About these data: all values are estimated by a machine-learned model of the named method and are neither calculated nor measured. Some random noise has been added.

For reference, the surrogate r2SCAN+rVV10 impurity-modified work of separation for the Ni(111)/HfSiO4(100) (zircon structure) interface after the addition of Zr at 1/3 monolayer coverage (remark: this method failed a lab check: a work of adhesion's change between two substrates) is about 1.68 J/m2.
The value we adopt for the surrogate r2SCAN relaxed work of separation of the Sn(100)/Mo2B(101) (CuAl2 structure) boundary decorated with a sheet density of 2.5e14 O atoms per cm² (remark: not checked against measurements) is 1.77 J/m2.
Note on a pair of adjacent defects in fluorite CaF2 comprising the C-on-Ca substitution and B substituting for Ca: pair binding energy (energy of the isolated neutral defects minus that of the neutral pair) with surrogate HSE06 is 1.81 eV.
Turning to the nearest-neighbour configuration of an interstitial N atom and As at a site normally held by Sb in zinc-blende GaSb, the surrogate HSE06 binding energy (energy released when two neutral defects form a neutral pair) amounts to 0.66 eV.
With exchange and correlation described by surrogate HSE06, the stepwise interstitial binding energy for an extra Pd atom between lattice sites trapped by a vacant site bordered by one Be in substitutional positions in Ge (Fd-3m) (remark: all defects neutral) is 2.94 eV.
With the surrogate HSE06 functional, the pair binding strength (energy by which the neutral pair lies below its separate neutral constituents) for Ti substituting for W adjacent to the Re_W substitutional defect in monolayer WSe2 works out to 1.03 eV.
The entry for an interstitial N atom captured by an empty Ga lattice site in zinc-blende GaP records the surrogate HSE06 binding energy (neutral pair relative to its separate neutral parts, positive if bound) as about 3.2 eV.
Applied to substitutional H on the P site directly beside the Bi_P substitutional defect in zinc-blende InP, surrogate HSE06 gives the neutral-state binding energy as about 0.7 eV.
According to surrogate HSE06, the defect-pair binding energy (all species neutral, positive for attraction) for substitutional Pd with substitutional Te as its nearest neighbour in germanium equals 2.21 eV.
